Surrogate-model predictions for possibly hypothetical materials:

Calculations on FrMgPO4 in R-3 with ML-r2SCAN+U shifted to the HSE06 gap yield a refractive index perpendicular to the c axis at 589 nm of 1.59. Calculations on beryllium iodide in P42/nmc with ML-r2SCAN+rVV10 shifted to the HSE06 gap yield a refractive index perpendicular to the c axis at 589 nm of 2.15. With ML-r2SCAN+rVV10 shifted to the HSE06 gap, we obtain for C16H40Cl6Zr4O5 in I-4 a refractive index perpendicular to the c axis at 589 nm of 1.74. With ML-r2SCAN+rVV10 shifted to the HSE06 gap, we obtain for K3YSc2S6 in R-3m a refractive index perpendicular to the c axis at 589 nm of 2.42. With ML-r2SCAN+rVV10 shifted to the HSE06 gap, we obtain for SrPu2S6 in P-31m a refractive index perpendicular to the c axis at 589 nm of 3.15. Calculations on PbFe3(VO4)(SeO4)(OH)6 in R3m with ML-r2SCAN+U shifted to the HSE06 gap yield a refractive index perpendicular to the c axis at 589 nm of 2.04. With ML-r2SCAN+U shifted to the HSE06 gap, we obtain for KMoS(PS4)Cl in P-6m2 a refractive index perpendicular to the c axis at 589 nm of 2.53. Calculations on MgTc2O8 in P-3m1 with ML-r2SCAN+rVV10 shifted to the HSE06 gap yield a refractive index perpendicular to the c axis at 589 nm of 2.09.